About these data: all values are estimated by a machine-learned model of the named method and are neither calculated nor measured. Some random noise has been added.

In this work, the binding energy (positive if they attract) (between neutral defects) for the (F_i + N_i) complex in zinc-blende indium phosphide at the surrogate HSE level is about 1.61 eV.
For Sb on C's site next to Zn on Si's site in 3C-SiC (F-43m), the surrogate HSE binding energy (positive if they attract) (between neutral defects) is 3.57 eV.
If surrogate HSE is used for a single C2V defect in diamond cubic Si (Fd-3m), the resulting total binding energy (neutral cluster relative to all its separate neutral parts, positive if bound) is about 1.00 eV.
This section concerns an overlayer of TiAl(101) on La$_{2}$SiO$_{5}$($\bar{1}$01) with 9.7 atoms/nm² of N at the buried interface (remark: not checked against measurements), whose film-substrate work of separation (including relaxation, with the impurity remaining on the surface where it is more stable) in surrogate r²SCAN is about 1.1 J/m².
For a complex of the O self-interstitial and Mo replacing La (O_{i}–Mo_{La}) in hexagonal La2O3, surrogate HSE gives the complex binding energy for neutral pair from neutral constituents (isolated defects minus complex) as 2.2 eV.
The table lists the surrogate r²SCAN segregation energy per atom (most stable interface position minus a position inside the semiconductor) for the Be_Si substitutional defect at the plane of contact between NiGe and SiGe(001) (remark: an idealized interface) as about -0.6 eV.
If you need the pair binding energy (neutral defects, isolated defects minus complex) for Li on Ge's site next to interstitial Fe in diamond-cubic Ge (Fd-3m), surrogate HSE gives 1.9 eV.
We report the surrogate HSE association energy (positive = bound) for neutral defects for the vacancy–fluorine complex (Va_As–F_As) in AsGa as about 1.8 eV.
Question: For the IrGe (MnP type)/SiGe(110) interface with substitutional Se on the Si site (remark: an idealized interface), what is the interfacial segregation energy in surrogate r²SCAN? Answer: -1.7 eV.
What does surrogate HSE give for the binding energy Eb (positive if bound) for neutral pair from neutral constituents of a Li–Sc defect pair (Liᵢ–Scᵢ) in c-BN? 2.03 eV.
Surrogate HSE predicts the binding energy of the added interstitial for the W_i defect held at a cluster of three Zn substituted next to a vacancy in silicon (Si) (remark: all defects neutral) to be 2.5 eV.
